Values estimated by a neural network for materials that may not exist (not simulated directly).

Q: What does ML-r2SCAN+rVV10 give for Tl2Ag6Bi2RuBr20 (space group P2/m)?
A: The density is 5.9 g/cm³.

Task: estimate the ML-DFT-r2SCAN result for Hf5In3Te (hafnium indium telluride) (space group No. 193).
Answer: density 12 g/cm³